Predictions of a model fitted to DFT for real and hypothetical materials (not calculations):

Ru (space group P6₃/mmc), Si in dilute solid solution / ML-r2SCAN / solution energy relative to the elemental solute: -0.48 eV
Cs₃LaSc₂Se₆ (space group C2/m) / ML-r²SCAN+rVV10 / ΔE_f: -1.94 eV per atom
Ge₃N₄ (space group P6₃/m), missing N atom / ML-r²SCAN with HSE06 band edges (remark: further charges may be stable) / charge-state transition level (0/−) referenced to the VBM: 2.52 eV
La₃ONSe₂ (space group C2/m), missing La atom / ML-DD-RSH-CAM (remark: further charges may be stable) / charge-state transition level (+/0) referenced to the VBM: 1.51 eV